| Compound | Space group | Method | Birefringence at a wavelength of 589 nm |
|---|---|---|---|
| Ag1 Ca1 S3 Sc1 | Cmcm | ML-r²SCAN shifted to the HSE06 gap | 0.12 |